Surrogate-model predictions

* ZnO(10-10)/Li2Te(111) junction: estimated r²SCAN+rVV10 work per unit area to separate the interface into two free surfaces 1 J/m2
* Ir2P(110)/KDyS2(10-14) junction: estimated r²SCAN+rVV10 (remark: this method failed a lab check: work of separation) work per unit area to separate the interface into two free surfaces 1.4 J/m2
* TiN(100)/RbSmO2(0001) junction: estimated r²SCAN+rVV10 (remark: this method failed a lab check: work of separation) work per unit area to separate the interface into two free surfaces 0.3 J/m2
* Pm-3m ScPd3(110) on P21/c Ca3WO6(001): estimated r²SCAN+rVV10 (remark: this method failed a lab check: work of separation) work per unit area to separate the interface into two free surfaces 1.8 J/m2
* YGe(001)/Nb(110) junction: estimated r²SCAN+rVV10 work per unit area to separate the interface into two free surfaces 2.7 J/m2
* CsS(011)/CaSO4(100) junction: estimated r²SCAN+rVV10 work per unit area to separate the interface into two free surfaces 0.3 J/m2
* HgPo(100)/InTe(111) junction: estimated r²SCAN+rVV10 work per unit area to separate the interface into two free surfaces 0.9 J/m2
* Rh(100)/TiSb2(110) junction: estimated r²SCAN+rVV10 work per unit area to separate the interface into two free surfaces 3.9 J/m2
* PdCu3(110)/TiO2(101) (I41/amd) junction: estimated r²SCAN+rVV10 (remark: this method failed a lab check: work of separation) work per unit area to separate the interface into two free surfaces 1.2 J/m2
* Fm-3m DyH2(111) on Im-3m V(111): estimated r²SCAN+rVV10 work per unit area to separate the interface into two free surfaces 2.6 J/m2
* P-6m2 WN(10-10) on Pnna GeAsSe(001): estimated r²SCAN+rVV10 (remark: this method failed a lab check: work of separation) work per unit area to separate the interface into two free surfaces 0.4 J/m2
* YB12(110)/InSb(110) junction: estimated r²SCAN+rVV10 (remark: this method failed a lab check: work of separation) work per unit area to separate the interface into two free surfaces 1.4 J/m2
* BaAgSb(0001)/CaCN2(11-20) junction: estimated r²SCAN+rVV10 work per unit area to separate the interface into two free surfaces 0.4 J/m2
* Au(111)/SrRuO3(100) junction: estimated r²SCAN+rVV10 work per unit area to separate the interface into two free surfaces 1.6 J/m2
* R3m InSe(0001) on P-3m1 SrMg2N2(0001): estimated r²SCAN+rVV10 work per unit area to separate the interface into two free surfaces 0.4 J/m2
* FePt(101)/GdScO3(110) junction: estimated r²SCAN+rVV10 (remark: this method failed a lab check: work of separation) work per unit area to separate the interface into two free surfaces 1.3 J/m2